- P63/mmc MnAs(10-10) grown on Pnma FeB(001): ML-r2SCAN+rVV10 shortest interatomic distance across the interface 2.09 angstrom
- R-3m RbYS2(10-11) grown on I4/mmm K2MgH4(001): ML-r2SCAN+rVV10 shortest interatomic distance across the interface 2.73 angstrom
- Fd-3m SrPd2(111) on Fm-3m CaSe(100), fit 2: ML-r2SCAN+rVV10 shortest interatomic distance across the interface 2.60 angstrom
- Fm-3m SrCl2(111) grown on P3121 GeO2(10-11): ML-r2SCAN+rVV10 shortest interatomic distance across the interface 2.16 angstrom
- Cmcm InI(111) grown on I41/amd HfSiO4(101): ML-r2SCAN+rVV10 shortest interatomic distance across the interface 2.31 angstrom
- Cmc21 WP2(010) grown on Fm-3m NbN(100): ML-r2SCAN+rVV10 shortest interatomic distance across the interface 2.48 angstrom
- I4/mmm TiH2(112) on Pnnm FeAs2(101): ML-r2SCAN+rVV10 shortest interatomic distance across the interface 2.08 angstrom
- I-42m Cu2ZnGeS4(110) grown on P-4m2 CdZnTe2(100) [zincblende (110)]: ML-r2SCAN+rVV10 shortest interatomic distance across the interface 2.45 angstrom
- P63/mmc SrCuAs(0001) grown on 4H SiC(11-20): ML-r2SCAN+rVV10 shortest interatomic distance across the interface 2.55 angstrom
- R-3m KPrTe2(10-14) grown on P63mc AlN(10-10): ML-r2SCAN+rVV10 shortest interatomic distance across the interface 2.45 angstrom
- Fm-3m PrN(100) on Pm-3m K3AuO(100), fit 2: ML-r2SCAN+rVV10 shortest interatomic distance across the interface 2.38 angstrom
- Fm-3m BaTe(100) grown on I4/mmm Ba2ZnN2(101): ML-r2SCAN+rVV10 shortest interatomic distance across the interface 2.72 angstrom